Nb₃TiLaSr₄O₁₅ in P3m1, #156; ML-r²SCAN; hole effective mass 3.2 m_0
Ni(001) on LaScO3(100) (orthorhombic perovskite structure); ML-r2SCAN+rVV10 with HSE06 band edges; Schottky barrier to the conduction band 2.27 eV
amorphous Ge₁₂Se₈₂S₆; an ML model of a learned potential; mass density ρm 3.90 g/cm³
Ta₂B–Ga₂AsSb(110) interface; ML-r²SCAN; interfacial energy 1.34 J m-2
Ni₁₂Mo₃Ge₂ in C222, #21; ML-GGA-PBEsol; estimated energy gap 0.00 eV
GaAsSb (Sb content 81.25%)/AlAs heterojunction on GaAs(001); ML-HSE06 + spin-orbit coupling (remark: this method failed a lab check); conduction-band offset (AlAs minus GaAs₀.₁₈₇₅Sb₀.₈₁₂₅) -0.12 eV
SiGe (Ge content 31.25%)/SiGe (Ge content 3.125%) heterojunction on Si₀.₂₅Ge₀.₇₅(001); ML-HSE06 + spin-orbit coupling (remark: this method failed a lab check); conduction-band offset (Si₀.₉₆₈₇₅Ge₀.₀₃₁₂₅ minus Si₀.₆₈₇₅Ge₀.₃₁₂₅) -0.24 eV
AuNiF in Cmc2₁, #36; ML-r²SCAN; formation energy per atom -0.84 eV atom⁻¹
CrV2O6 in C2, V migration by the vacancy mechanism, charge: 2, path: the easiest; ML-r2SCAN on a learned potential's paths; migration barrier 1.76 eV
Zn₅NbTi₆ in Cmmm, #65; ML-r²SCAN; bulk elastic modulus 122 GPa
amorphous Si₁₁As₂₂Te₆₇; ML-r²SCAN (remark: a learned potential made the glass); static dielectric constant 21.4
Na₃CO₃F in R3̄c, #167, (101̄7) slab, from the bulk band edges; ML-HSE; IP 5.87 eV
amorphous Hf₁₄Ge₃As₈Sb₇₅; ML-r2SCAN+rVV10 (remark: a learned potential made the glass); per-atom formation energy -0.06 eV atom⁻¹
Ho₂SrSe₄ in Pnma, #62; ML-r²SCAN (remark: without LO-TO splitting); top zone-centre optical mode 215 cm^-1
Al₂CuAgS₄ in I4̄2m, #121, substitutional Ta impurity at the Cu site, under the most favorable growth conditions for the defect; ML-r2SCAN with HSE06 band edges (remark: further charges may be stable); defect formation energy E^f for a mid-gap Fermi level 3.79 eV
BePd–Si(100) interface, with interfacial Ag; ML-r²SCAN; interfacial energy 0.83 J m-2
YAgTe2 in P3m1, interstitial Y, in the growth that favours it most; ML-r2SCAN+rVV10 with HSE06 band edges (remark: further charges may be stable); defect formation energy E^f for a mid-gap Fermi level 3.09 eV
NaFeO2 in R-3m, (10-11) surface, from the bulk band edges; ML-r2SCAN+U; IP 4.15 eV
Ca2V2O7 in P-1; ML-r²SCAN; estimated energy gap 3.31 eV
cubic RbCaF₃(110) deposited on orthorhombic As₂O₅(100); ML-r2SCAN+rVV10 (remark: this method failed a lab check); separation work 1.01 J m-2
SrSb2O4 in Pnma; ML-r2SCAN+rVV10; formation energy per atom -2.02 eV atom⁻¹
Ta₂Cu₅Mn in Immm, #71; ML-r²SCAN; plasma frequency 3.77 eV
TaRuO₄ in Pnna, #52; ML-r²SCAN; rigidity modulus 83 GPa
Re in P63/mmc, dilute Rh solute; ML-r²SCAN; impurity solution energy relative to its pure element -0.47 eV